# Surrogate-model predictions for materials that may not exist (not first-principles results)

[ML-r2SCAN+rVV10 with HSE06 band edges] CdSb-type zinc monoarsenide (010) contacted by bcc potassium (100) (remark: this method failed a lab check): Schottky barrier Φ_p = 0.65 eV
[ML-r2SCAN+rVV10 with HSE06 band edges] Pm-3n Nb3Pt(110) on P63mc AlN(0001)A (remark: this method failed a lab check): Schottky barrier Φ_p = 2.98 eV
[ML-r2SCAN+rVV10 with HSE06 band edges] tetragonal HgCdTe2 (100) [zincblende (110)] contacted by rhombohedral PtTe (0001) (remark: this method failed a lab check): Schottky barrier Φ_p = 0.41 eV
[ML-r2SCAN+rVV10 with HSE06 band edges] cubic boron arsenide (110) contacted by rock-salt protactinium nitride (110) (remark: this method failed a lab check): Schottky barrier Φ_p = 0.33 eV